Estimates from a network trained on simulations for materials that may not exist (not simulated directly)

## Sr6NbSi4Sn4 (space group P-4), (102) surface plane
ML-DFT-r2SCAN results
work function Φ: 3.09 eV

## iron(110)–K-terminated potassium magnesium fluoride (001) (cubic perovskite type) interface
ML-r2SCAN+rVV10 with HSE06 band edges results
electron injection barrier: 4.22 eV